Estimated by a model fitted to DFT

[ML-predicted HSE] diamond-cubic Si, interstitial Zr diffusion, q=+1: migration barrier = 2.43 eV